Estimates for ideal, clean interfaces

With ML-r2SCAN+rVV10, we obtain for Pnma FeB(001) on I41/amd Sn(100) an ideal work of separation (W$_{sep}$) of 2.04 J m⁻². Calculations on AlSb (110) (F$\bar{4}$3m) on GaN (110) (F$\bar{4}$3m) with ML-r2SCAN+rVV10 yield an ideal work of separation (W$_{sep}$) of 1.6 J m⁻². Calculations on NiSb (10$\bar{1}$1) (P6$_3$/mmc) on SrS$_2$ (100) (I4/mcm) with ML-r2SCAN+rVV10 (remark: this method failed a lab check: work of separation) yield an ideal work of separation (W$_{sep}$) of 1.57 J m⁻². Calculations on Pd$_7$Se$_4$ (100) (P2$_1$2$_1$2) on SrO (100) (Fm$\bar{3}$m) with ML-r2SCAN+rVV10 (remark: this method failed a lab check: work of separation) yield an ideal work of separation (W$_{sep}$) of 1.1 J m⁻².